1. lanthanum platinum niobium oxide LaPtNbO₆ (space group P312, No. 149), La–Nb antisite pair, charge: 0: ML-r2SCAN+U energy required to interchange two atoms on nearby lattice sites 2.68 eV